These calculated values have been blurred a little, so none is exact.

Checked the approximate DFT-HSE06 highest transition state energy for dopant hopping for diffusion of the $\mathrm{Ti_{Cd}}$-$\mathrm{Va_{Cd}}$ complex in cadmium(II) telluride (CdTe) (F$\bar{4}$3m, no. 216, zinc-blende, q = 0) and got about 1.23 eV.
Q: What is the approximate DFT-r2SCAN highest transition state energy for dopant hopping for diffusion of the $\mathrm{Sc_{Hf}}$-$\mathrm{Va_{Hf}}$ complex in hafnium(IV) oxide (HfO$_2$) (Pca2$_1$, no. 29, polar orthorhombic, q = -5) (remark: The guest and the vacancy have formal charges of one sign, so they may repel, and be kept together only by the definition; The r2SCAN search in 96 sites also met a path whose top is at only about 2.2 eV)? A: 2.07 eV.
Modelling diffusion of the $\mathrm{S_{O}}$-$\mathrm{Va_{O}}$ complex in tin(IV) oxide (SnO$_2$) (P4$_2$/mnm, no. 136, rutile, q = +2) with approximate DFT-HSE06, one finds that the highest transition state energy for dopant hopping is 2.36 eV.
For diffusion of the $\mathrm{Sb_{Si}}$-$\mathrm{Va_{Si}}$ complex in carborundum (SiC) (P6$_3$mc, no. 186, 4H, q = +1, unpaired electrons: 2), approximate DFT-r2SCAN gives the highest transition state energy for dopant hopping as 4.96 eV.
The short answer is that the approximate DFT-HSE06 highest transition state energy for dopant hopping for diffusion of the $\mathrm{Y_{Hf}}$-$\mathrm{Va_{Hf}}$ complex in hafnium(IV) oxide (HfO$_2$) (Pca2$_1$, no. 29, polar orthorhombic, q = -5) (remark: The r2SCAN search in the smaller supercell gave a path whose top lies 0.7 eV above this path's highest saddle in that same cell; The guest and the vacancy have formal charges of one sign, so they may repel, and be kept together only by the definition) is about 2.7 eV.
The predicted highest transition state energy for dopant hopping for Ga migration by the vacancy mechanism in Ru (P63/mmc, hcp, on Ru's site, paired with a vacancy of Ru), using approximate DFT-r2SCAN, is 1.1 eV.
Our approximate DFT-HSE06 estimate of the highest transition state energy for dopant hopping for diffusion of the $\mathrm{Ca_{Al}}$-$\mathrm{Va_{Al}}$ complex in aluminum(III) oxide (Al$_2$O$_3$) (R$\bar{3}$c, no. 167, corundum, q = -4) (remark: 2 of the search's elastic bands or relaxations gave no result, which could hide a lower path; The guest and the vacancy have formal charges of one sign, so they may repel, and be kept together only by the definition) is about 2.78 eV.
[approximate DFT-HSE06] The highest transition state energy for dopant hopping for diffusion of the $\mathrm{C_{O}}$-$\mathrm{Va_{O}}$ complex in scandium sesquioxide (Sc$_2$O$_3$) (Ia$\bar{3}$, no. 206, bixbyite, q = 0) is about 2.3 eV.
For Si migration by the vacancy mechanism in Nb (Im-3m, bcc, on Nb's site, paired with a vacancy of Nb), the highest transition state energy for dopant hopping at the approximate DFT-r2SCAN level of theory is 1.45 eV.
In the approximate DFT-r2SCAN description of Cr migration by the vacancy mechanism in Nb (Im-3m, bcc, on Nb's site, paired with a vacancy of Nb), the highest transition state energy for dopant hopping is about 0.8 eV.
Using approximate DFT-r2SCAN, we find that the highest transition state energy for dopant hopping for Sn migration by the vacancy mechanism in La2O3 (P-3m1, hexagonal, on La's site, paired with a vacancy of La, charge -2) is 1.40 eV.
Q: What is the approximate DFT-HSE06 highest transition state energy for dopant hopping for W migration by the vacancy mechanism in TiO2 (P42/mnm, rutile, on Ti's site, paired with a vacancy of Ti, charge -2)? A: about 2.6 eV.
